Surrogate-model predictions

## film of monoclinic SrGeO3(10-1) on trigonal BiPO4(10-10)
estimated r2SCAN+rVV10 results
work of separation: 1.2 J/m²

## film of hexagonal FeSn(10-10) on cubic Na2S(111)
estimated r2SCAN+rVV10 results
remark: this method failed a lab check: work of separation
work of separation: 0.4 J/m²

## film of tetragonal KInTe2(100) on hexagonal BaAgSb(0001)
estimated r2SCAN+rVV10 results
work of separation: 0.5 J/m²

## film of hexagonal LiPd(10-11) on rhombohedral Ni3C(10-14)
estimated r2SCAN+rVV10 results
work of separation: 3.1 J/m²

## P4/mbm Mo3B2(201) on Fm-3m MgO(100)
estimated r2SCAN+rVV10 results
remark: this method failed a lab check: work of separation
work of separation: 0.9 J/m²

## film of hexagonal Re(10-10) on tetragonal Cu2HgSiTe4(110)
estimated r2SCAN+rVV10 results
remark: this method failed a lab check: work of separation
work of separation: 2.5 J/m²

## Cd(0001) on Ta-ended Ta2AlC(0001) (211 MAX structure)
estimated r2SCAN+rVV10 results
remark: this method has passed no lab check, and failed one on pairs that react
work of separation: 3.1 J/m²

## film of tetragonal Mo5Si3(110) on bcc Nb(110)
estimated r2SCAN+rVV10 results
work of separation: 4.4 J/m²

## film of hexagonal K3P(10-10) on tetragonal RbAgO(101)
estimated r2SCAN+rVV10 results
work of separation: 0.6 J/m²

## film of trigonal Li2CeN2(0001) on cubic Cs2PtCl6(111)
estimated r2SCAN+rVV10 results
work of separation: 0.7 J/m²

## film of hexagonal Nb4AlC3(0001) on tetragonal Ca4As2O(101)
estimated r2SCAN+rVV10 results
remark: this method failed a lab check: work of separation
work of separation: 1.8 J/m²

## film of orthorhombic Ag3PS4(100) on tetragonal HgCdTe2(001) [zincblende (100)]
estimated r2SCAN+rVV10 results
work of separation: 0.5 J/m²

## film of tetragonal TaTe4(110) on fcc Rh(110)
estimated r2SCAN+rVV10 results
work of separation: 2.5 J/m²

## film of antiperovskite Ti3AlC(111) on tetragonal NbAs(001)
estimated r2SCAN+rVV10 results
work of separation: 4.6 J/m²

## Cr(110) bonded to Pd2Si(0001)
estimated r2SCAN+rVV10 results
remark: this method has passed no lab check, and failed one on pairs that react
work of separation: 3.3 J/m²

## film of TiSi2(001) (Fddd) on tetragonal Ba2ZnN2(001)
estimated r2SCAN+rVV10 results
remark: this method failed a lab check: work of separation
work of separation: 1.5 J/m²